# Output of a DFT surrogate for real and hypothetical materials (not simulated directly)

According to ML-r²SCAN+D3, amorphous Ge0.2As0.24Se0.56 (remark: a learned potential made the glass) has a formation energy of -0.09 eV/atom.